Rough figures, taken from calculations and perturbed at random

θ-alumina, pair made of Si incorporated on the Al sublattice and Si incorporated on the Al sublattice | approximate HSE06 | (0/2−) transition level above the valence band: 5.96 eV
zinc-blende aluminum arsenide, pair made of Be incorporated on the Al sublattice and an Al vacancy defect | approximate HSE06 (remark: the host may rearrange around Be_Al–v_Al(0); Be_Al–v_Al can rearrange into a lower defect) | (0/2−) transition level above the valence band: 1.19 eV
4H-SiC in P63mc, Al on Si's site next to Cl on C's site | approximate HSE06 | acceptor ionization energy (0/−): 2.83 eV
cubic boron nitride, pair made of Be incorporated on the B sublattice and Be incorporated on the B sublattice | approximate HSE06 | (−/2−) double acceptor level above the valence band: 1.02 eV